A fitted model's guesses for known or invented materials:

Within ML-r²SCAN, amorphous SiTiTaYON (16.2 at.% Si, 11.2 at.% Ti, 5.3 at.% Ta, 2.5 at.% Y, 51.2 at.% O and 13.6 at.% N) (remark: a learned potential made the glass) is found to have an estimated gap with tail states of 2.35 eV.

Within ML-r2SCAN+rVV10, quasi-harmonic to first order, SeSc in No. 187 is found to have a mean linear thermal expansion at 300 K by r2SCAN of 11.8 10⁻⁶/K.

Within ML-r2SCAN+rVV10 with HSE06 band edges, CuRhO2(10-11) on top of SrMg2As2(0001) is found to have a valence offset (film less substrate) of -0.68 eV.

AlPSe2S2 in No. 16 was studied in ML-r2SCAN and r2SCAN+rVV10, where its electronic permittivity equals 4.28.

Within ML-r2SCANh, Cu2ZnO4 in No. 57 is found to have an electronic permittivity of 8.6.

The (11-1) surface plane of Hf5ZrN3 in No. 12 was studied in ML-r²SCAN, where its work function equals 3.38 eV.

Within ML-r²SCAN, Sr2ZrO4 in I4/mmm is found to have an electronic permittivity of 3.85.

Within ML-r²SCAN, amorphous AlHfON (27.7 at.% Al, 14.3 at.% Hf, 33.6 at.% O and 24.4 at.% N) (remark: a learned potential made the glass) is found to have a static dielectric constant of 14.0.

Within ML-r²SCAN, crystalline Hf3VN4 on amorphous HfSiO4 with 2 O/nm² between them (remark: a learned potential made the glass; this method failed a lab check) is found to have an effective work function of 4.12 eV.

Within ML-HSE06, Mg2Hf5O12 in No. 9 is found to have an electronic permittivity of 3.86.

Within ML-r²SCAN, Si(110) with a BeCu overlayer, with Pt segregated at the interface is found to have an interface energy of 0.42 J/m².

The (0001) surface plane of RaSr2MgSi2O8 in No. 164 (from the bulk band edges) was studied in ML-r²SCAN, where its ionization potential equals 5.27 eV.

Within ML-r2SCAN+U, MgNiAu2O6 in No. 59 is found to have a formation energy of -0.87 eV/atom.

Within ML-r²SCAN, Li4IrO4 in No. 87 is found to have an estimated band gap of 1.05 eV.

Within ML-r²SCAN, a Pt3Tl gate electrode on amorphous HfO2 (remark: a learned potential made the glass) is found to have a unrelaxed work of separation of 0.85 J/m².

Within ML-r²SCAN, IrSnNi3 in P3121 is found to have an estimated band gap of 0.00 eV.

Within ML-r²SCAN, Rh3AuB in No. 166 is found to have a formation energy of -0.12 eV/atom.

a Pb3Ru gate electrode on amorphous ZrO2 was studied in ML-r²SCAN (remark: a learned potential made the glass), where its unrelaxed work of separation equals 0.21 J/m².

Within ML-HSE06, the point defect N(S) in Li4P2S6 (lithium hexathiohypodiphosphate) in No. 164 (remark: further charges may be stable) is found to have a transition level above valence band (0/-1) of 0.61 eV.

Within ML-r2SCAN+rVV10 with HSE06 band edges, P63/mmc Zr(10-11) on Fm-3m LiCl(100) (remark: this method failed a lab check) is found to have an electron barrier of 2.63 eV.

Ag and Hf on each other's sites in HfAg2 in P6/mmm (charge: 0) was studied in ML-r²SCAN, where its energy to exchange two nearby atoms equals 1.48 eV.

The point defect V(Pt)[0] in ZrPt3 in No. 139 (Pt-rich) was studied in ML-r²SCAN, where its formation energy equals 1.73 eV.

Within ML-r2SCAN with HSE06 band edges, the point defect V(S) in ScGaS2 in No. 33 (in the growth that favours it most) (remark: further charges may be stable) is found to have a formation energy with Fermi level in mid gap of 2.43 eV.

Within ML-r2SCAN+rVV10, K3BiSe3 in No. 198 (at 300 K) is found to have an isotopically pure lattice thermal conductivity of 0.43 W/(m K).

SrWO4 (strontium tungsten oxide) in No. 88 was studied in ML-r²SCAN, where its electronic permittivity equals 3.34.

Vanadium substituting for Mg in MgHfO3 (magnesium hafnate) in No. 148 was studied in ML-HSE06 (remark: further charges may be stable), where its transition level above valence band (+1/0) equals 4.05 eV.

Within ML-r2SCAN+rVV10, TiSi(210) covered by Fe(110) (remark: this method failed a lab check) is found to have a work of separation of 3.79 J/m².

Within ML-HSE06, CsWO2F3 in No. 74 is found to have an estimated band gap of 5.67 eV.

Within ML-r²SCAN, MnFeGeRu in No. 99 is found to have a plasma frequency of 3.13 eV.

Within ML-r2SCAN with hybrid band edges, monolayer WS2 with an amorphous Al2Ba2O5 overlayer (remark: a learned potential made the glass; this method failed a lab check) is found to have an electron barrier of 3.17 eV.

Within ML-r²SCAN, the (100) surface of SrCuGe in Pnma is found to have a surface energy of 0.82 J/m2.

Within ML-r²SCAN, the (100) surface plane of Zr2AlSi2 in No. 15 is found to have a work function of 4.18 eV.